# Learned estimates of DFT results for real and hypothetical materials (not calculations)

Q: What does ML-HSE06 give for Si–La–Mg–O–N glass (25.7 at.% Si, 8.2 at.% La, 6.9 at.% Mg, 36.7 at.% O and 22.5 at.% N) (remark: a learned potential made the glass)?
A: The predicted gap with tail states is 4.29 eV.